1. MgN2O2F4 (space group C2/m), (311) surface: ML-r²SCAN+rVV10 surface energy 0.4 J/m2
2. rhombohedral Ag6US6 (space group R-3m): ML-r2SCAN hole mass 0.9 m_e
3. bilayer Zr3Se2: ML-r²SCAN+rVV10 (remark: this method failed a lab check) work of separation 0.45 J/m²
4. monoclinic HfO2 (space group P21/c), oxygen-site sulfur (S_O), in the growth that favours it most: ML-r²SCAN with HSE06 band edges (remark: further charges may be stable) formation energy with Fermi level in mid gap 2.1 eV
5. monoclinic Hf2TiS6 (space group C2/m), hydrogen interstitial defect (H_i), in the growth that favours it most: ML-r²SCAN+rVV10 with HSE06 band edges (remark: further charges may be stable) formation energy with Fermi level in mid gap 0.5 eV
6. tetragonal CeNiGa6 (space group P4/mmm): ML-r2SCAN plasma frequency 4.0 eV
7. ZnInGeGaOx glass (Zn:In:Ge:Ga = 43:26:16:15): ML-r²SCAN+rVV10 (remark: a learned potential made the glass) Young's modulus 95 GPa
8. monoclinic Sr3WO6 (space group P21/c), tungsten-site manganese (Mn_W), in the growth that favours it most: ML-r²SCAN with HSE06 band edges (remark: further charges may be stable) formation energy with Fermi level in mid gap 0.8 eV
9. Te(BiO3)2 (space group P21/c), Te migration by the vacancy mechanism, charge: 2, path: the easiest: ML-HSE06 on a learned potential's paths migration barrier 2.2 eV
10. monoclinic AuLa2FeC4 (space group C2/m): ML-r2SCAN bulk modulus 109 GPa
11. interface of InAs with In0.0625Ga0.9375As0.25Sb0.75, coherently strained to (001)-oriented GaSb: ML-HSE06 with spin–orbit coupling (remark: this method failed a lab check) electron barrier from the first layer into the second 0.6 eV
12. tetragonal Ac2FeAlO6(110) surface (space group P4/nbm): ML-r²SCAN+U ionization potential 5.3 eV